Estimates for ideal, clean interfaces

Hf3AlN(001) (Cmcm)/Ho2O2Se(0001) (P-3m1) interface by estimated r²SCAN+rVV10 (remark: this method failed a lab check: work of separation) -> work of separation 2.11 J/m²
TaO2(110) (P42/mnm)/ScTe(10-11) (P63/mmc) interface by estimated r²SCAN+rVV10 -> work of separation 1.95 J/m²
TiN(001) on Ni2B(112) (CuAl2 structure) by estimated r²SCAN+rVV10 (remark: this method has passed no lab check, and failed one on pairs that react) -> work of separation 2.44 J/m²
NbGa3(001) (I4/mmm)/HfB2(0001) (P6/mmm) interface by estimated r²SCAN+rVV10 -> work of separation 4.64 J/m²
Ca3SnO(110) (Pm-3m)/SiO2(10-11) (P3221) interface by estimated r²SCAN+rVV10 -> work of separation 2.78 J/m²
La(111) (Fm-3m)/Ti8C5(0001) (R-3m) interface by estimated r²SCAN+rVV10 -> work of separation 3.22 J/m²
RuAl(110)–LiF(001) (rock salt type) interface by estimated r²SCAN+rVV10 (remark: this method failed a lab check: a work of adhesion's change between two substrates) -> work of separation 0.35 J/m²
In(110) (I4/mmm)/KZnF3(100) (Pm-3m) interface by estimated r²SCAN+rVV10 (remark: this method failed a lab check: work of separation) -> work of separation 0.47 J/m²
BaAg2(011) (Imma)/Ag3Sn(021) (Pmmn) interface by estimated r²SCAN+rVV10 -> work of separation 1.41 J/m²
HfSiS(001) (P4/nmm)/BaTiO3(100) (P4mm) interface by estimated r²SCAN+rVV10 (remark: this method failed a lab check: work of separation) -> work of separation 0.54 J/m²
NbO(110) (Pm-3m)/Na(111) (Im-3m) interface by estimated r²SCAN+rVV10 -> work of separation 0.83 J/m²
Cmcm FeAl6(100) on Fm-3m HfO2(110) by estimated r²SCAN+rVV10 (remark: this method failed a lab check: work of separation) -> work of separation 1.96 J/m²
P63/mmc ScAl3C3(0001) on R-3 CaPdF6(01-12) by estimated r²SCAN+rVV10 -> work of separation 4.14 J/m²
Ru(0001)–ScPO4(100) (zircon type) interface by estimated r²SCAN+rVV10 (remark: this method failed a lab check: a work of adhesion's change between two substrates) -> work of separation 0.85 J/m²
Imm2 Cu2GeTe3(101) on P4/nmm LaOF(101) by estimated r²SCAN+rVV10 (remark: this method failed a lab check: work of separation) -> work of separation 0.77 J/m²
P-62m Pd2Si(10-10) on P4/mmm CoPt(101) by estimated r²SCAN+rVV10 -> work of separation 3.48 J/m²
P-3m1 ZrTe2(0001) on P-3m1 Mg3Sb2(10-11) by estimated r²SCAN+rVV10 (remark: this method failed a lab check: work of separation) -> work of separation 0.42 J/m²
YNi2(100) (Fd-3m)/AlGaAs2(001) (P-4m2) [zincblende (100)] interface by estimated r²SCAN+rVV10 (remark: this method failed a lab check: work of separation) -> work of separation 2.43 J/m²
ScAl3(110) (Pm-3m)/ZrB2(10-11) (P6/mmm) interface by estimated r²SCAN+rVV10 -> work of separation 2.81 J/m²
VB2(10-12) (P6/mmm)/FeNi3(110) (Pm-3m) interface by estimated r²SCAN+rVV10 -> work of separation 4.28 J/m²
Th(111) (Fm-3m)/Pt3Te4(0001) (R-3m) interface by estimated r²SCAN+rVV10 -> work of separation 1.88 J/m²
TaB2(10-11) (P6/mmm)/NaHF2(01-12) (R-3m) interface by estimated r²SCAN+rVV10 (remark: this method failed a lab check: work of separation) -> work of separation 0.47 J/m²
Pm-3m VTc(110) on P3221 SiO2(10-10) by estimated r²SCAN+rVV10 (remark: this method failed a lab check: work of separation) -> work of separation 3.15 J/m²
Fm-3m NiSi2(111) on Pnnm OsSb2(110) by estimated r²SCAN+rVV10 (remark: this method failed a lab check: work of separation) -> work of separation 1.17 J/m²
Cu(111) (Fm-3m)/Ba2ZnN2(101) (I4/mmm) interface by estimated r²SCAN+rVV10 (remark: this method failed a lab check: work of separation) -> work of separation 0.77 J/m²
TiIr3(100) (Pm-3m)/Pm(0001) (P63/mmc) interface by estimated r²SCAN+rVV10 -> work of separation 4.19 J/m²
MoO2(001) (P42/mnm)/PdHg(101) (P4/mmm) interface by estimated r²SCAN+rVV10 -> work of separation 1.4 J/m²
PrMg(100) (Pm-3m)/TiAl3(101) (I4/mmm) interface by estimated r²SCAN+rVV10 -> work of separation 2.57 J/m²
Fm-3m LaSe(100) on F-43m InAs(100) by estimated r²SCAN+rVV10 (remark: this method failed a lab check: work of separation) -> work of separation 1.37 J/m²
Cu3Ge(001) (Pmmn)/Ti2GaC(0001) (P63/mmc) interface by estimated r²SCAN+rVV10 -> work of separation 4.09 J/m²
PbS(110) (Fm-3m)/CaS(100) (Fm-3m) interface by estimated r²SCAN+rVV10 -> work of separation 0.55 J/m²
P4/mmm TiAl(001) on P63/mmc Co(0001) by estimated r²SCAN+rVV10 -> work of separation 5.05 J/m²